Within ML-r2SCAN, NaBaGaS3 in Pnma is found to have a highest zone-center longitudinal optical phonon frequency of 392 cm-1.
In2HgSe3 in #11 was studied in ML-r2SCAN+D4, where its modulus of elasticity equals 26.4 GPa.
P6222 NbGe2 (0001) deposited on P42/mnm MnO2 (100) was studied in ML-r2SCAN+rVV10, where its shortest interatomic distance across the interface equals 1.86 angstrom.
Within ML-r2SCAN+U, Gd2Cu3Ni8Pd3O24 in P4/mmm is found to have an imaginary dielectric function ε_2 (interband only) at 1.5 eV of 6.2.
Within ML-DD-r2SCANH with spin-orbit coupling, InCaF5 in #15 is found to have a bandgap difference (lowest direct − fundamental, DD-r2SCANH) of 0.005 eV.
Cu2RhMo in #139 was studied in ML-r2SCAN (remark: probably metallic, and in good metals electrons carry most of the heat), where its minimal lattice thermal conductivity (k_min) equals 1.10 W/m·K.
RhGa2InO6 in #15 was studied in ML-r2SCAN, where its Θ_D from the first moment of the phonon DOS equals 729 K.
Within ML-r2SCAN, against HSE06's band edges, a magnesium-on-copper substitution in Cu2ZnGeS4 (CZGeS) in #121 is found to have a min(E_T − E_V, E_C − E_T) for the deepest defect level of 0.255 eV.
PaLi2Ge4Se5O2 in #2 (temperature: 300 K) was studied in ML-r2SCAN+rVV10, where its phonon thermal conductivity equals 1.31 W/m·K.
Pd2Bi4Ga in C2/m was studied in ML-r2SCAN, where its imaginary dielectric function ε_2 (interband only) at 1.25 eV equals 43.8.
V6FeNiMo3RhW in I-4m2 was studied in ML-r2SCAN, where its logarithmic volume derivative of the magnetic moment equals 3.16.
CoMn2Cr in #123 was studied in ML-r2SCAN, where its magnetic energy difference ΔE = E_other − E_FM (lowest-energy other order) equals -99 meV per magnetic atom.